Estimates from a network trained on simulations for materials that may not exist (not first-principles results)

Calculations on Ca14Mo2Se21S14 [P21/m] with ML-r²SCAN+rVV10 yield a frequency of the highest phonon mode of 404 cm⁻¹.
With ML-r2SCAN, we obtain for Ga4MnHgS8 [C2] a frequency of the highest phonon mode of 392 cm⁻¹.
Calculations on In3Ga3BiAu3 [P1] with ML-r2SCAN yield a frequency of the highest phonon mode of 174 cm⁻¹.
With ML-r²SCAN+U+rVV10, we obtain for HfPbF6 [P-31c] a frequency of the highest phonon mode of 610 cm⁻¹.
Calculations on Ti3P3H29C20O13 [C2/m] with ML-r²SCAN+rVV10 yield a frequency of the highest phonon mode of 3361 cm⁻¹.
Calculations on In2MgTe4 [I-42m] with ML-r²SCAN+rVV10 yield a frequency of the highest phonon mode of 274 cm⁻¹.
With ML-r2SCAN, we obtain for SrGeN2 [P21/c] a frequency of the highest phonon mode of 846 cm⁻¹.
Calculations on Sr2GdNbO6 [P21/c] with ML-r2SCAN yield a frequency of the highest phonon mode of 769 cm⁻¹.